Learned estimates of DFT results for possibly hypothetical materials (not first-principles results)

ZnSiS$_3$ [C222$_1$, no. 20] (temperature: 300) was studied in ML-r2SCAN+rVV10, where its direction-averaged phonon thermal conductivity of the isotopically pure crystal at 300 K from the Boltzmann transport equation with r2SCAN equals 9.9 W/(m·K).
Within ML-r2SCAN meta-GGA, Sr$_6$HoAlB$_6$O$_{18}$ [R$\bar{3}$, no. 148] is found to have a direction-averaged phonon thermal conductivity of the isotopically pure crystal at 300 K from the Boltzmann transport equation with r2SCAN of 2.32 W/(m·K).
Within ML-r2SCAN+rVV10, NiSb$_2$O$_6$ [C2, no. 5] (at 300 K) is found to have a κ$_{lat}$ without phonon-isotope scattering of 16.8 W/(m·K).
PtGe$_3$O$_8$ [Cmmm, no. 65] (temperature: 300) was studied in ML-r2SCAN meta-GGA, where its direction-averaged phonon thermal conductivity of the isotopically pure crystal at 300 K from the Boltzmann transport equation with r2SCAN equals 41 W/(m·K).
Within ML-r2SCAN+U, SnW2O8 [C2/c] (at 300 K) is found to have a κ$_{lat}$ without phonon-isotope scattering of 6.9 W/(m·K).
Within ML-r2SCAN meta-GGA, Y$_4$O$_5$ [I4cm, no. 108] (at 300 K) is found to have a κ$_{lat}$ without phonon-isotope scattering of 6.9 W/(m·K).
Within ML-r2SCAN meta-GGA, MgGa2GeO6 [P2/c] (at 300 K) is found to have a κ$_{lat}$ without phonon-isotope scattering of 12.0 W/(m·K).
Within ML-r2SCAN meta-GGA, InZnHgAgSe$_4$ [I$\bar{4}$, no. 82] (temperature: 300) is found to have a direction-averaged phonon thermal conductivity of the isotopically pure crystal at 300 K from the Boltzmann transport equation with r2SCAN of 0.79 W/(m·K).
Within ML-r2SCAN+U, TiCrSbO$_6$ [P4$_2$nm, no. 102] (at 300 K) is found to have a κ$_{lat}$ without phonon-isotope scattering of 20.8 W/(m·K).
Si9O3N10 [P63/m] (temperature: 300) was studied in ML-r2SCAN meta-GGA, where its direction-averaged phonon thermal conductivity of the isotopically pure crystal at 300 K from the Boltzmann transport equation with r2SCAN equals 80 W/(m·K).
Within ML-r2SCAN meta-GGA, VSn$_2$Pb$_4$SbO$_{13}$ [P2$_1$, no. 4] (temperature: 300) is found to have a direction-averaged phonon thermal conductivity of the isotopically pure crystal at 300 K from the Boltzmann transport equation with r2SCAN of 0.99 W/(m·K).
WLi$_2$O$_4$ [P4$_1$22, no. 91] was studied in ML-r2SCAN meta-GGA, where its direction-averaged phonon thermal conductivity of the isotopically pure crystal at 300 K from the Boltzmann transport equation with r2SCAN equals 2.99 W/(m·K).
TaAlRaO$_5$ [C2/c, no. 15] was studied in ML-r2SCAN meta-GGA, where its direction-averaged phonon thermal conductivity of the isotopically pure crystal at 300 K from the Boltzmann transport equation with r2SCAN equals 4.6 W/(m·K).
FeLiO$_2$ [Pna2$_1$, no. 33] (at 300 K) was studied in ML-r2SCAN+U, where its κ$_{lat}$ without phonon-isotope scattering equals 20.5 W/(m·K).
LaYGe2O7 [Imma] (at 300 K) was studied in ML-r2SCAN meta-GGA, where its κ$_{lat}$ without phonon-isotope scattering equals 4.1 W/(m·K).
SrGdYO4 [Pca21] was studied in ML-r2SCAN meta-GGA, where its direction-averaged phonon thermal conductivity of the isotopically pure crystal at 300 K from the Boltzmann transport equation with r2SCAN equals 4.3 W/(m·K).
Within ML-r2SCAN meta-GGA, K$_2$Se$_2$O$_7$ [P$\bar{1}$, no. 2] (at 300 K) is found to have a κ$_{lat}$ without phonon-isotope scattering of 0.70 W/(m·K).
Sr2TiSnO6 [Fm-3m] was studied in ML-r2SCAN meta-GGA, where its direction-averaged phonon thermal conductivity of the isotopically pure crystal at 300 K from the Boltzmann transport equation with r2SCAN equals 5.8 W/(m·K).
ZnBa$_3$O$_4$ [Cm, no. 8] was studied in ML-r2SCAN meta-GGA, where its direction-averaged phonon thermal conductivity of the isotopically pure crystal at 300 K from the Boltzmann transport equation with r2SCAN equals 1.67 W/(m·K).
Within ML-r2SCAN+rVV10, InRbSb$_2$Se$_4$S$_2$ [R3, no. 146] (at 300 K) is found to have a κ$_{lat}$ without phonon-isotope scattering of 0.58 W/(m·K).
Within ML-r2SCAN meta-GGA, PaRbSb$_2$ [R$\bar{3}$m, no. 166] (at 300 K) is found to have a κ$_{lat}$ without phonon-isotope scattering of 2.65 W/(m·K).
Within ML-r2SCAN meta-GGA, MgAg$_2$SiSeTe$_3$ [Cm, no. 8] is found to have a direction-averaged phonon thermal conductivity of the isotopically pure crystal at 300 K from the Boltzmann transport equation with r2SCAN of 0.85 W/(m·K).
VSnNi$_2$O$_6$ [P1, no. 1] (at 300 K) was studied in ML-r2SCAN+U, where its κ$_{lat}$ without phonon-isotope scattering equals 9.8 W/(m·K).
Bi$_4$RuBr$_2$ [C2/m, no. 12] (temperature: 300) was studied in ML-r2SCAN+rVV10, where its direction-averaged phonon thermal conductivity of the isotopically pure crystal at 300 K from the Boltzmann transport equation with r2SCAN equals 1.02 W/(m·K).